Estimated by a model fitted to DFT

formula & space group & system & functional & remark & result \\
\hline
α-quartz GeO$_2$ & - & substitutional N on the O site neighboring substitutional Mg on the Ge site & ML-hybrid DFT (HSE06) & shallow levels aren't counted & (0/1-) thermodynamic transition level above the valence band edge 3.37 eV \\
α-Al$_2$O$_3$ & R$\bar{3}$c & substitutional Mg on the Al site neighboring substitutional Br on the O site & ML-predicted hybrid DFT (HSE06) & - & E$_{bind}$ (Br$_{O}^{2+}$ + Mg$_{Al}^{1+}$ -> (Br$_{O}$–Mg$_{Al}$)$^{3+}$, positive means attraction) 1.07 eV \\
alpha-quartz SiO2 & P3221 & S on O's site next to interstitial F & estimated hybrid DFT (HSE06) & shallow levels aren't counted & (1+/0) thermodynamic transition level above the valence band edge 2.8 eV \\
baddeleyite-type HfO$_2$ & - & F interstitial defect neighboring substitutional Re on the Hf site & ML-predicted hybrid DFT (HSE06) & shallow levels aren't counted & (1+/0) thermodynamic transition level above the valence band edge 2.88 eV \\
cubic Y$_2$O$_3$ & Ia$\bar{3}$ & K interstitial defect neighboring substitutional In on the Y site & ML-estimated hybrid DFT (HSE06) & shallow levels aren't counted & (1+/1-) thermodynamic transition level above the valence band edge 4.89 eV \\
AlN & - & Co interstitial defect neighboring substitutional Be on the Al site & ML-hybrid DFT (HSE06) & - & E$_{bind}$ (Be$_{Al}^{1-}$ + Co$_{i}^{1+}$ -> (Be$_{Al}$–Co$_{i}$)$^{0}$, positive means attraction) 1.25 eV \\
ordered Hf$_{0.5}$Zr$_{0.5}$O$_2$ & Pc & substitutional Si on the Hf site neighboring substitutional Mg on the Zr site, ordered alloy phase & ML-estimated hybrid DFT (HSE06) & shallow levels aren't counted & (0/2-) thermodynamic transition level above the valence band edge 1.5 eV \\
Si & - & Cu interstitial defect neighboring a vacancy & surrogate hybrid DFT (HSE06) & shallow levels aren't counted & (0/1-) thermodynamic transition level above the valence band edge 0.66 eV \\